# Surrogate-model predictions for real and hypothetical materials (not simulated directly)

Calculations on a S monovacancy in ordered ZnSe0.8S0.2 in #71 with ML-DD-RSH-CAM (remark: further charges may be stable) yield a trap level E_t − E_v (+/0) of 1.45 eV.

Calculations on (NbH4)2Co[Sb6O7(OH)6]2·4H2O in #2 with ML-r²SCAN+U+rVV10 yield an estimated band gap of 1.88 eV.

Calculations on glassy Si0.73B0.15Ti0.12OxNy (N/(N+O) = 0.2) with ML-r²SCAN+rVV10 (remark: a learned potential made the glass) yield an E-modulus of 85 GPa.

With ML-r²SCAN on a learned potential's paths, we obtain for N vacancy (V_{N}) diffusion in In4W6N9 in #160 (path: the easiest) a diffusion barrier of 2.22 eV.

Calculations on glassy As20Ga24Se41Si15 with ML-r²SCAN+D3 (remark: a learned potential made the glass) yield an estimated E_g excluding tail states of 1.85 eV.

Calculations on Y4Cu5As8 (211) in #38 with ML-r²SCAN yield a surface energy γ of 0.95 J/m2.

Calculations on SrCa2MoO6 (201) in #2 (from the bulk band edges) with ML-HSE06 yield an ionization potential (IP) of 6.70 eV.

With ML-r²SCAN, we obtain for LiCoSn4 in #2 a G of 29.1 GPa.

With ML-r²SCAN, we obtain for glassy Zr0.45La0.4Hf0.15O1.8 (remark: a learned potential made the glass) an ε(0) of 24.0.

With ML-r²SCAN+rVV10, we obtain for CaTh2N3F in #166 a hole mass of 1.59 m0.

Calculations on Ac3GeSe2 in #71 with ML-r²SCAN yield an estimated band gap of 0.00 eV.

With ML-r²SCAN+rVV10, we obtain for SiO2(100) (I-42d) with a hexagonal Zn(0001) overlayer, coincidence cell 2 (remark: this method failed a lab check) a W_sep of 1.31 J/m2.

With ML-r²SCAN, we obtain for CsSi2N3 in #36 a static k value of 10.5.

Calculations on a neutral Al monovacancy in W3AlB3 in #63 (under aluminum-rich conditions) with ML-r²SCAN yield a ΔE_f of 0.41 eV.

Calculations on an O monovacancy in Cs3Rb3W2O6F6 in #148 with ML-DD-RSH-CAM (remark: further charges may be stable) yield a trap level E_t − E_v (0/-) of 7.77 eV.

With ML-r²SCAN+rVV10, we obtain for CrN2H2 in P63/mmc an estimated band gap of 1.38 eV.